Estimated by a model fitted to DFT

Task: estimate the ML-r²SCAN+rVV10 result for CoAl(110) on LiCl(001) (rock salt structure) (remark: this method failed a lab check: a work of adhesion's change between two substrates).
Answer: work of separation W$_{sep}$ 0.3 J m⁻²

Task: estimate the ML-r²SCAN+rVV10 result for tetragonal CoSn2(100) on cubic Cs2PtCl6(111) (remark: this method failed a lab check: work of separation).
Answer: work of separation W$_{sep}$ 0.3 J m⁻²

Q: What does ML-r²SCAN+rVV10 give for CuPd(110) on Al-ended V2AlC(0001) (211 MAX structure) (remark: this method has passed no lab check, and failed one on pairs that react)?
A: The work of separation W$_{sep}$ is 4.2 J m⁻².

Task: estimate the ML-r²SCAN+rVV10 result for Y$_4$C$_5$(010) covered by Zr(0001).
Answer: work of separation W$_{sep}$ 3.5 J m⁻²

Task: estimate the ML-r²SCAN+rVV10 result for CuTe(001) covered by Pd$_3$Te$_2$(010).
Answer: work of separation W$_{sep}$ 0.7 J m⁻²

Task: estimate the ML-r²SCAN+rVV10 result for YNi$_2$(100) covered by Al(100).
Answer: work of separation W$_{sep}$ 3.6 J m⁻²

Task: estimate the ML-r²SCAN+rVV10 result for P63/mmc Ti(10-10) on Cmcm InPO4(112) (remark: this method failed a lab check: work of separation).
Answer: work of separation W$_{sep}$ 3.2 J m⁻²

Task: estimate the ML-r²SCAN+rVV10 result for BiInO$_3$(100) covered by YB$_6$(110) (remark: this method failed a lab check: work of separation).
Answer: work of separation W$_{sep}$ 2.4 J m⁻²